Machine-learning estimates, not calculations

hexagonal YB₂(101̄1)/L12 HfIr₃(110); ML-estimated r2SCAN+rVV10; W_sep 4.37 J m⁻²